Learned estimates of DFT results for possibly hypothetical materials (not calculations)

C8H16 (space group P1) was studied in ML-r²SCAN+rVV10, where its estimated bandgap equals 6.16 eV.
ScZrTi2N4 (space group P-3m1, No. 164) was studied in ML-r2SCAN, where its estimated bandgap equals 0.00 eV.
ScFeB3 (space group P3m1) was studied in ML-r2SCAN, where its estimated bandgap equals 0.00 eV.
Within ML-r²SCAN+rVV10, CaLa2YSb4 (space group P2/m, No. 10) is found to have an estimated bandgap of 0.00 eV.
Within ML-r2SCAN, CdInAg2Sb2 (space group Pnma, No. 62) is found to have an estimated bandgap of 0.00 eV.
Within ML-r2SCAN, LaZr7Pd40Sn8 (space group I4/mmm) is found to have an estimated bandgap of 0.00 eV.
Ca6Ag9Sb2Pd (space group I4/mmm, No. 139) was studied in ML-r2SCAN, where its estimated bandgap equals 0.00 eV.
La4Al (space group P2/m, No. 10) was studied in ML-PBEsol, where its estimated bandgap equals 0.00 eV.
K2ZrF6 (space group C2/c, No. 15) was studied in ML-r2SCAN, where its estimated bandgap equals 6.71 eV.
Within ML-r²SCAN+rVV10, K2CeCuF8 (space group P-1) is found to have an estimated bandgap of 1.33 eV.
Within ML-r2SCAN, LuLaMgSnO6 (space group Pc, No. 7) is found to have an estimated bandgap of 4.66 eV.
K4SmNbSb6P6O30 (space group P-1, No. 2) was studied in ML-r2SCAN (remark: 4f levels left out), where its estimated bandgap equals 2.87 eV.